Machine-learning estimates, not calculations

According to ML-estimated r2SCAN+rVV10, cubic HoMg (110)/cubic TaN (100) has a work of separation of 2.61 J/m².

According to ML-estimated r2SCAN+rVV10, cubic Co2MnGa (100)/orthorhombic CrB4 (100) has a work of separation of 5.64 J/m².